Estimated by a model fitted to DFT

According to ML-r²SCAN+rVV10, Ta2C(10-10) covered by Cd(10-11) has a work of separation W_sep of 3.1 J/m2.

At the ML-r²SCAN+rVV10 level, hexagonal CdS(0001)A covered by ZnTe(111)A shows a work of separation W_sep of 1.32 J/m2.

According to ML-r²SCAN+rVV10, CsBr(110) covered by Rb2SnCl6(100) has a work of separation W_sep of 0.19 J/m2.

According to ML-r²SCAN+rVV10, P6/mmm LaZn5(10-10) on P6/mmm LaGa2(0001) has a work of separation W_sep of 2.35 J/m2.

At the ML-r²SCAN+rVV10 level, WC(10-11) covered by Pd3Sn(111) shows a work of separation W_sep of 3.45 J/m2.

According to ML-r²SCAN+rVV10, ScTaO4(110) covered by MnIr(110) (remark: this method failed a lab check: work of separation) has a work of separation W_sep of 1.42 J/m2.

According to ML-r²SCAN+rVV10, the Ta(110)/orthorhombic perovskite-structured LaGaO3(010) interface (remark: this method failed a lab check: a work of adhesion's change between two substrates) has a work of separation W_sep of 3.54 J/m2.

According to ML-r²SCAN+rVV10, TlInSe2(211) covered by AgAlSe2(101) has a work of separation W_sep of 0.58 J/m2.